Surrogate-model predictions

At the ML-predicted r2SCAN+rVV10 level, the interface between CuZn(110) and B-terminated aluminium diboride-type YB2(0001) (remark: this method has passed no lab check, and failed one on pairs that react) shows a work of separation of 4 J/m².
According to ML-predicted r2SCAN+rVV10, the interface between Hf(0001) and anti-CdI2-type Nb2C(01−11) (remark: this method has passed no lab check, and failed one on pairs that react) has a work of separation of 4.1 J/m².
At the ML-predicted r2SCAN+rVV10 level, cubic BaO(100)/tetragonal Sr2TiO4(110) shows a work of separation of 0.6 J/m².
According to ML-predicted r2SCAN+rVV10, MgCu2-type YPt2(110)/hexagonal Ru7B3(11-20) has a work of separation of 3.9 J/m².
At the ML-predicted r2SCAN+rVV10 level, tetragonal AgLaOS(001)/tetragonal LiOH(001) shows a work of separation of 0.6 J/m².
At the ML-predicted r2SCAN+rVV10 level, tetragonal Sn(100)/hexagonal Zr5Ge3(10-10) shows a work of separation of 2.5 J/m².
According to ML-predicted r2SCAN+rVV10, Pu2C3-type Y2C3(100)/cubic TbHg(100) has a work of separation of 2.8 J/m².
At the ML-predicted r2SCAN+rVV10 level, P63/mmc NiAs(10-10) on P63/mmc Mg(10-11) shows a work of separation of 2 J/m².
According to ML-predicted r2SCAN+rVV10, cubic LaNi2(110)/tetragonal Cu2ZnGeS4(110) (remark: this method failed a lab check: work of separation) has a work of separation of 2.5 J/m².
According to ML-predicted r2SCAN+rVV10, cubic Si(110)/B3 BeTe(100) has a work of separation of 1.4 J/m².
According to ML-predicted r2SCAN+rVV10, monoclinic MoO2(010)/hexagonal V2AlC(0001) has a work of separation of 4.4 J/m².
At the ML-predicted r2SCAN+rVV10 level, fcc Cu(111)/cubic Laves phase LuIr2(111) shows a work of separation of 3.5 J/m².